Estimates, from a fitted model

A: Cr$_{2}$Si has an ML-estimated Debye temperature of 520 kelvins.

The room-temperature ML-estimated formation enthalpy of TiGe is -0.74 eV per atom.

The ML-estimated shear modulus of Mn$_{2}$AlNi$_{2}$ (Cmmm, #65) takes the value 60 GPa.

Bear in mind that CeMnIr$_{4}$ has an ML-estimated θ_D of 208 K.

material=Mo$_{0.69}$Re$_{0.31}$ [Im-3m, #229], property=ML-estimated Debye characteristic temperature, value=391 K

pretty sure the ML-estimated Debye temperature θ_D of Eu$_{2}$SiO$_{5}$ is 420 kelvin

We study NdTa$_{2}$MnAsO$_{6}$, whose ML-estimated forbidden gap is 0.91 electron volts.

Exercise 4. Use the fact that the ML-estimated thermal expansion coefficient of Cd$_{0.96}$Au$_{0.04}$ is 21.7 10⁻⁶/K.

As discussed, the ML-estimated average volume per atom of H$_{0.9}$F$_{8.1}$C$_{4}$SClO$_{2}$ is 14.14 Å³.

The ML-estimated Young's modulus shown by ZnFe(CoGe)$_{2}$ is 220 GPa.

> what's the room-temperature ML-estimated average atomic volume of BeAs$_{2}$H$_{4}$O$_{4}$ [P4$_{1}$2$_{1}$2, #92]?
11.58 Å³

Furthermore, Al$_{4}$In$_{3}$Sb$_{7}$ exhibits an ML-estimated thermal conductivity κ of 10 W/(m K).